Machine-learning estimates, not calculations

Crystal, Symmetry, System, Method, Remark, Result
antiferrodistortive TiSrO₃, -, Te(O)–Y(Sr) center, ML-HSE06, shallow levels aren't counted, transition level above valence band (+8/+7) 0.3 eV
β-Si₃N₄, No. 176, As(N)–P(Si) center, ML-HSE06, shallow levels aren't counted, transition level above valence band (+2/+1) 0.2 eV
rutile GeO₂, -, Sr(Ge)–Y(Ge) center, ML-HSE06, shallow levels aren't counted, transition level above valence band (0/-1) 1.01 eV
wurtzite AlN, No. 186, As(N)–C(N) center, surrogate HSE06, shallow levels aren't counted, transition level above valence band (+2/+1) 1.09 eV